Surrogate-model predictions

R-3m RbTmO2(10-14) on Pnnm CaCl2(010) | ML-estimated r2SCAN+rVV10 | work of separation (WoS) 0.52 J/m2
LaOF (100)/cubic CdS (100) | ML-estimated r2SCAN+rVV10 | work of separation (WoS) 1.02 J/m2
Ag2F (01-11)/Ti8C5 (01-12) | ML-estimated r2SCAN+rVV10 | work of separation (WoS) 2.66 J/m2
cubic ZnS (100)/CdP2 (100) | ML-estimated r2SCAN+rVV10 | work of separation (WoS) 1.02 J/m2
AlAs (110)/Sr2TiO4 (001) | ML-estimated r2SCAN+rVV10 | work of separation (WoS) 1.1 J/m2
SrTl (111)/BaMg2As2 (0001) | ML-estimated r2SCAN+rVV10 (remark: this method failed a lab check: work of separation) | work of separation (WoS) 0.96 J/m2
WC (10-10)/Li (110) | ML-estimated r2SCAN+rVV10 | work of separation (WoS) 2.81 J/m2
BaPd (010)/HfSiS (001) | ML-estimated r2SCAN+rVV10 | work of separation (WoS) 0.8 J/m2
AgScO2 (11-20)/InGaN2 (010) [wurtzite (10-10)] | ML-estimated r2SCAN+rVV10 | work of separation (WoS) 2.09 J/m2
Ag (100)/rhombohedral LaAlO3 (01-12) | ML-estimated r2SCAN+rVV10 (remark: this method failed a lab check: work of separation) | work of separation (WoS) 0.85 J/m2
P42/mnm ZnF2(100) on P-6m2 GaSe(0001) | ML-estimated r2SCAN+rVV10 | work of separation (WoS) 0.29 J/m2
Pd(111) on TeO2(101) (paratellurite structure) | ML-estimated r2SCAN+rVV10 (remark: this method failed a lab check: a work of adhesion's change between two substrates) | interfacial cleavage energy 1.11 J/m2
Cmcm Pd3Te2(021) on Fm-3m InTe(111) | ML-estimated r2SCAN+rVV10 | work of separation (WoS) 1.55 J/m2
Ir(111) on Nb2O5(111) (B-type pentoxide structure) | ML-estimated r2SCAN+rVV10 (remark: this method failed a lab check: a work of adhesion's change between two substrates) | interfacial cleavage energy 1.36 J/m2
WSi2 (001)/InGaO3 (10-12) | ML-estimated r2SCAN+rVV10 (remark: this method failed a lab check: work of separation) | work of separation (WoS) 2.39 J/m2
NiB (110)/MoSi2 (101) | ML-estimated r2SCAN+rVV10 | work of separation (WoS) 3.34 J/m2
Ni2B (101)/Ti (0001) | ML-estimated r2SCAN+rVV10 | work of separation (WoS) 5.34 J/m2
ScSe (100)/Sr2Ta2O7 (010) | ML-estimated r2SCAN+rVV10 (remark: this method failed a lab check: work of separation) | work of separation (WoS) 1.23 J/m2
P4/nmm BaHBr(001) on I-42m Cu2CdSnTe4(001) | ML-estimated r2SCAN+rVV10 | work of separation (WoS) 0.34 J/m2
P-421c Pd4Se(110) on I4/m Ti5Te4(110) | ML-estimated r2SCAN+rVV10 | work of separation (WoS) 2.21 J/m2
LaZn (100)/α-W (111) | ML-estimated r2SCAN+rVV10 | work of separation (WoS) 3.94 J/m2
NbIr (100)/CaMg2N2 (0001) | ML-estimated r2SCAN+rVV10 (remark: this method failed a lab check: work of separation) | work of separation (WoS) 2.12 J/m2
Os (0001)/sinoite-structured Si2N2O (010) stack | ML-estimated r2SCAN+rVV10 (remark: this method failed its lab check) | interfacial cleavage energy 2.51 J/m2
ZrTe (10-10)/SrAgP (10-10) | ML-estimated r2SCAN+rVV10 (remark: this method failed a lab check: work of separation) | work of separation (WoS) 0.57 J/m2
SnO (001)/cubic CuI (100) | ML-estimated r2SCAN+rVV10 | work of separation (WoS) 0.35 J/m2
Nd (0001)/TiSi2 (010) (Fddd) | ML-estimated r2SCAN+rVV10 | work of separation (WoS) 2.62 J/m2
hexagonal NbN (10-11)/Ag2F (01-11) | ML-estimated r2SCAN+rVV10 | work of separation (WoS) 2.95 J/m2
KZnF3 (110)/La2TiO5 (001) | ML-estimated r2SCAN+rVV10 | work of separation (WoS) 1.16 J/m2
V3Sn (111)/DyH2 (111) | ML-estimated r2SCAN+rVV10 | work of separation (WoS) 2.45 J/m2
Be (0001)/LaZn (100) | ML-estimated r2SCAN+rVV10 | work of separation (WoS) 2.59 J/m2
α-W (110)/MoN (10-10) | ML-estimated r2SCAN+rVV10 | work of separation (WoS) 4.77 J/m2
ZrSi2 (021)/CuAu (001) | ML-estimated r2SCAN+rVV10 | work of separation (WoS) 3.18 J/m2